At the ML-r2SCAN+rVV10 with HSE06 band edges level, 1L GaSe in contact with NbS<sub>2</sub> (remark: this method failed a lab check) shows an electron barrier height of 2.46 eV.
According to ML-r2SCAN+rVV10 with HSE06 band edges, monolayer BiOCl on TaN(100) (remark: this method failed a lab check) has an electron barrier height of -0.64 eV.